Estimates for ideal, clean interfaces

Within estimated r2SCAN+rVV10, a film of In$_{4}$Sn$_{3}$O$_{12}$(001) on LuNiSb(110) is found to have an interfacial work of separation of 2.3 J m-2.